barium aluminum selenide (Ba2Al2Se5) (C2/c), (011) face, from the bulk band edges
functional: ML-r2SCAN+U
ionisation energy: 5.3 eV

sodium manganese protactinium sulfide (NaMnPaS4) (Imma)
functional: ML-r²SCAN
total (electronic + ionic) dielectric constant: 15

intermetallic LaMg3Bi3 (R-3), tellurium at the bismuth position (TeBi)
functional: ML-HSE06
remark: further charges may be stable
(+1/0) defect level above the top of the valence band: 1.0 eV

V3B4 (001)/Cu (100) interface
functional: ML-r2SCAN+rVV10
remark: this method failed a lab check
work per unit area to separate the interface into two free surfaces: 3.7 J/m^2

Cl2F5Tc (P-1)
functional: ML-r2SCAN+rVV10
bulk modulus B: 15 GPa

ScGe/InAlP2 (110) interface
functional: ML-r2SCAN with HSE06 band edges
remark: this method failed a lab check
Ec − EF at the interface: 0.9 eV

amorphous Ge11As3S86
functional: ML-r2SCAN+D3
remark: a learned potential made the glass
formation energy per atom (ΔEf): -0.1 eV atom⁻¹

Ca6Ni2Rh3Si (R3m)
functional: ML-r2SCAN+rVV10
formation enthalpy: -0.4 eV atom⁻¹

Pt (Fm-3m), dilute Ge solute
functional: ML-r²SCAN
E_sol relative to the pure solute element: -0.7 eV

Mn(SCN)2·4H2O (P2_1/c)
functional: ML-r2SCAN+rVV10
hole mass: 15 mₑ

Cd4Ge8Se3Te9 (Cc)
functional: ML-HSE06+D3
total (electronic + ionic) dielectric constant: 35

AcNb2Ag3O8 (C2)
functional: ML-r²SCAN
bulk modulus B: 80 GPa

amorphous Ge18.2Al18.2O63.6
functional: ML-r2SCAN+rVV10
remark: a learned potential made the glass
dens.: 3.8 g/cm^3

In0.25Ga0.75As/Al0.3125Ga0.6875P0.6875Sb0.3125 on GaAs(001)
functional: ML-HSE06 + SOC
remark: this method failed a lab check
ΔEc (Al0.3125Ga0.6875P0.6875Sb0.3125 relative to In0.25Ga0.75As): 0.5 eV

Cl8Cs3HPtTe2 (P3m1)
functional: ML-r2SCAN+rVV10
formation enthalpy: -1.4 eV atom⁻¹

Cu4Si9Ru3Rh3 (Amm2), (101) surface
functional: ML-r²SCAN
WF: 4.8 eV